{"formula": "Zr2Ga on Si(001), with segregated S", "xc": "ML-r²SCAN with HSE06 band edges", "remark": "this method failed a lab check", "electron barrier [eV]": 0.3}
{"formula": "β-Ga2O3 (001)–LaB6 interface", "xc": "ML-r²SCAN with HSE06 band edges", "remark": "this method failed a lab check", "electron barrier [eV]": 0.0}
{"formula": "AlP (001)–ZrGa2 interface", "xc": "ML-r²SCAN with HSE06 band edges", "remark": "this method failed a lab check", "electron barrier [eV]": 0.5}
{"formula": "ZnTe (110)–Ti3Ga interface", "xc": "ML-r²SCAN with HSE06 band edges", "remark": "this method failed a lab check", "electron barrier [eV]": 0.9}
{"formula": "Cd2SeTe (001)–WIr3 interface", "xc": "ML-r²SCAN with HSE06 band edges", "remark": "this method failed a lab check", "electron barrier [eV]": 0.2}
{"formula": "AlGaN2 (0001)–Nb2Se3 interface", "xc": "ML-r²SCAN with HSE06 band edges", "remark": "this method failed a lab check", "electron barrier [eV]": 0.9}
{"formula": "PdSn3 on GaP(001)", "xc": "ML-r²SCAN with HSE06 band edges", "remark": "this method failed a lab check", "electron barrier [eV]": 1.3}
{"formula": "NbS on diamond(001)", "xc": "ML-r²SCAN with HSE06 band edges", "remark": "this method failed a lab check", "electron barrier [eV]": 3.9}